Approximate values: calculated results with some random noise added.

Based on approximate DFT (r2SCAN), the energy change on moving the impurity from the interior of InP to the interior of In₀.₅Al₀.₅As for substitutional Se on the As or P site at the In₀.₅Al₀.₅As/InP(001) heterointerface (1.43×10¹⁴ per cm²) is estimated at about 0.1 eV.
The unrelaxed work of separation W_sep obtained with approximate r2SCAN+rVV10 for monolayer SnO on Pb(100) is about 0.84 J/m^2.
Going by approximate DFT (r2SCAN), the energy change on moving the impurity from the interior of GaAs to the interior of In₀.₂₅Ga₀.₇₅As for In₀.₂₅Ga₀.₇₅As on GaAs(001) with Cu incorporated interstitially at the interface (1.56×10¹⁴ per cm²) should be -0.3 eV.
The Em (3D) for diffusion of the Si_Ga-V_Ga complex in zinc-blende GaAs (F-43m, doubly negative), according to approximate DFT (r2SCAN), is 2.50 eV.
System: SrHfO3/BiScO3 on KNbO3(001); functional: approximate dielectric-dependent hybrid + spin-orbit coupling; Ev(SrHfO₃) - Ev(BiScO₃): -1.31 eV.
The diffusion activation energy obtained with approximate DFT (r2SCAN) for diffusion of the In_Co-V_Co complex in hcp Co (P6₃/mmc) is about 2.01 eV.
